Machine-learning estimates for possibly hypothetical materials (not calculations).

| formula | space group | functional | efficiency of an ideal solar cell 0.5 μm thick by direct absorption [%] |
|---|---|---|---|
| CrFe2B6F26 | R3c | ML-r²SCAN+U shifted to the HSE06 gap | 0.6 |
| tetragonal At2CaCl2Cs2 | #139 | ML-r²SCAN+rVV10 shifted to the HSE06 gap | 0.0 |